Neural-network predictions for materials that may not exist (not simulated directly)

We ran ML-DFT-r2SCAN on a-Si0.91Y0.09O1.257N0.465 (remark: a learned potential made the glass) and found that its predicted gap with tail states is 3.6 eV.
When the Ga(010)/B-terminated W2B(001) (CuAl2 structure) interface is calculated with ML-r2SCAN+rVV10 (remark: this method failed a lab check), the work of separation is 2.5 J/m².
When AcBiCuH (space group P3m1, trigonal) is calculated with ML-DFT-r2SCAN, the hole mass is 0.25 m_e.
When an α-Ti3AlC2(0001) contact to antifluorite K2Te(110), coincidence cell 2 is calculated with ML-r2SCAN+rVV10 with HSE06 band edges (remark: this method failed a lab check), the electron barrier is 0.1 eV.
When P vacancy in Ba2Be3Al5Te8P3 (space group Cc) is calculated with ML-r2SCAN with HSE06 band edges (remark: further charges may be stable), the transition level above valence band (0/-1) is 1.5 eV.
We ran ML-r2SCAN with hybrid band edges on the In0.7Al0.3O1.5/GaN interface (remark: a learned potential made the glass; this method failed a lab check) and found that its electron barrier is -0.9 eV.
When amorphous 65.1SiO2·14.3Al2O3·20.6TiO2 is calculated with ML-DFT-r2SCAN (remark: a learned potential made the glass), the predicted gap with tail states is 3.1 eV.
When AsAgS (space group P1) (at 300 K) is calculated with ML-DFT-r2SCAN, the isotopically pure lattice thermal conductivity is 0.8 W/(m K).
When Ge15Se19 (space group P63/m) is calculated with ML-DFT-HSE06, the predicted band gap is 1.0 eV.
When the Zr0.1Hf0.9O2/4H-SiC interface is calculated with ML-r2SCAN with hybrid band edges (remark: a learned potential made the glass; this method failed a lab check), the electron barrier is 0.8 eV.
We ran ML-r2SCAN+rVV10 on In2Ge2Se5 (space group P312) and found that its predicted band gap is 0.5 eV.
We ran ML-DFT-r2SCAN on the (01-2) surface plane of KLi2Na2Rb3S4 (space group P-1, triclinic) and found that its surface energy is 0.3 J/m2.